Output of a DFT surrogate (not calculations).

When SrAlAsO5 (#152) is calculated with ML-r2SCAN, the estimated band gap is 4.00 eV.
When Ge vacancy migration in La2Ge4GaSn (#127) (path: the easiest) is calculated with ML-r2SCAN on a learned potential's paths, the migration barrier is 0.53 eV.
We ran ML-DD-RSH-CAM on N on Sc's site in Y2Sc7W2N13 (Pna21) (remark: further charges may be stable) and found that its transition level above valence band (+1/0) is 1.20 eV.
When the KNa2Ni3P3O12(100) surface (#5) (from the bulk band edges) is calculated with ML-r2SCAN, the ionization potential is 6.04 eV.
We ran ML-r2SCAN on HfGa2 on InP(110) and found that its interface energy is 0.72 J/m².
We ran ML-r2SCAN+rVV10 on the KCaZr2B2Ru4(20-1) surface (#5) and found that its surface energy is 0.71 J/m².
We ran ML-r2SCAN+rVV10 with HSE06 band edges on Amm2 La4O4Se3(100) on Fm-3m NaH(100), fit 2 and found that its valence offset (film less substrate) is 0.29 eV.
We ran ML-r2SCAN+rVV10 with HSE06 band edges on MnTe (10-12) (P63/mmc) covered by Li (100) (Im-3m) (remark: this method failed a lab check) and found that its electron barrier is 0.26 eV.
When Co78Y13P9 glass is calculated with ML-r2SCAN (remark: a learned potential made the glass), the formation energy is -0.10 eV/atom.
When Li4Al3Ge3O12Cl sodalite (300 K) is calculated with ML-r2SCAN, the isotopically pure lattice thermal conductivity is 8.8 W/(m K).
We ran ML-r2SCAN+rVV10 on the GaSiO2N(010) surface (#12) and found that its ionization potential is 6.72 eV.
We ran ML-r2SCAN on the (11-21) surface of Ti4SiB6 (P-6m2) and found that its work function is 4.23 eV.